Approximate values from a learned model for known or invented materials.

monoclinic SrNbF7 (strontium niobium fluoride) (#11) was studied in ML-DFT (r2SCAN), where its optical dielectric constant calculated with r2SCAN equals 2.5.